Rough figures, taken from calculations and perturbed at random.

According to approximate HSE06 hybrid DFT, the E(solute at interface) − E(solute in bulk AlAs) for P in place of As at the interface of AlAs on GaAs(001) (1.56×10¹⁴ per cm²) equals about 0.00 eV.
The approximate r2SCAN meta-GGA functional places the ΔE_seg (bulk Ge → interface) for carbon replacing germanium or silicon at the interface between the Ge layer and the Si0.25Ge0.75(001) substrate (0.79×10¹⁴ atoms/cm²) (remark: the alloy is an ordered stand-in) at about -0.14 eV.
Next is S in place of As at the interface of In0.25Ga0.75As on GaAs(001) (1.56×10¹⁴ per cm²), where approximate HSE06 hybrid DFT puts the E(solute at interface) − E(solute in bulk In0.25Ga0.75As) at about 0.1 eV.
For reference, the approximate HSE06 hybrid DFT E(solute at interface) − E(solute in bulk In0.5Al0.5P) for Zn substituting for Al, Ga or In at the In0.5Al0.5P/In0.5Ga0.5P(001) interface (1.55×10¹⁴ atoms/cm²) is about -0.14 eV.
In this work, the E(solute at interface) − E(solute in bulk AlN) for Cd substituting for Al or Ga at the AlN/GaN(0001) interface (2.85×10¹⁴ atoms/cm²) at the approximate HSE06 hybrid DFT level is about -0.13 eV.
With exchange and correlation described by approximate r2SCAN meta-GGA, the E(solute at interface) − E(solute in bulk Si0.5Ge0.5) for Ga in place of Ge or Si at the interface of Si0.5Ge0.5 on Si(111) (0.65×10¹⁴ per cm²) (remark: the alloy is an ordered stand-in) is about 0.09 eV.
Note on Cd substituting for Al or Ga at the Al0.25Ga0.75N/GaN(0001) interface (2.85×10¹⁴ atoms/cm²): E(solute at interface) − E(solute in bulk GaN) with approximate r2SCAN meta-GGA is about 0.03 eV.
As for beryllium occupying Ge or Si lattice sites at the interface of Si0.5Ge0.5 on (110)-oriented silicon (0.6×10¹⁴ atoms/cm²) (remark: the alloy is an ordered stand-in), the ΔE_seg (bulk Si → interface) with approximate r2SCAN meta-GGA comes out at about -0.64 eV.
Turning to C in place of As or P at the interface of In0.5Al0.5As on InP(001) (1.43×10¹⁴ per cm²), the approximate r2SCAN meta-GGA E(solute at interface) − E(solute in bulk InP) amounts to about -0.3 eV.
The approximate r2SCAN meta-GGA data give the E(solute at interface) − E(solute in bulk InP) for C substituting for As or P at the In0.5Ga0.5As/InP(001) interface (0.72×10¹⁴ atoms/cm²) as -0.14 eV.
